Estimates, from a fitted model

For each compound: ML-estimated volume per atom [Å³/atom]; ML-estimated formation enthalpy [eV/atom]
Au3Ga10La16 = 28.0 -0.66
CaPPd = 18.96 -1.09
Tb3CrCoSe7 = 22.2 -1.49
GdRuSb3 = 23.4 -0.63
SeInAu2 = 21.2 -0.26
Ba3O7Si2 = 16.23 -3.36
Si12Mo2P3Pb = 15.93 -0.21
MgMnB9 = 8.05 -0.22
Nd8CrTe13Cl = 29.4 -1.55
GeV4H8O2Br2 (C2/c) = 12.00 -0.78
YbP2H4ClO7 = 11.80 -2.12
TbAgAu4 = 18.81 -0.45
Cs4SiSe3.96O0.04 = 39.1 -1.31
Sm4GeSe4 = 26.3 -1.86
H4Li4O4Zn = 9.32 -1.59
Sr0.8Ba1.2TbNbCe0.018O6.04 = 14.85 -3.40
CaAl2Te4 = 31.2 -0.95
Te2C = 31.8 0.83
K3Lu3Si2S6O28 = 13.19 -2.42
Nd2SSiO4 = 15.03 -3.35
SiH8C4Cl2O2 (C2/c) = 12.05 -0.57
Ag2Sb2Bi2O7 = 16.43 -1.12
Pr4S3NI3 = 28.4 -2.06
C6CsN2O6Tl5 = 19.05 -0.64
ZnGeF6 (zinc fluorogermanate) (R-3) = 12.09 -2.73
BiH6C3Se2Cl2N (C2/c) = 15.33 -0.17
RhSi0.7As0.3 = 13.74 -0.71
Fe0.38Zn0.62O = 11.20 -1.66
KNaP2H2S7 = 22.2 -0.63
MgSb (Pbca) = 27.2 -0.37
LiY3Bi2O8 = 14.43 -2.69
Bi0.06La0.94NbO4 = 13.80 -3.34